formula	symmetry	case	functional	formation energy [eV]
hexagonal Nb$_2$MnTi$_3$	P6$_3$/mmc	neutral missing manganese atom (VMn), μ_Mn at the Mn-rich limit	ML-r2SCAN	2.36
orthorhombic MnFe$_3$	Pmm2	neutral missing iron atom (VFe), μ_Fe at the Fe-rich limit	ML-r2SCAN	1.54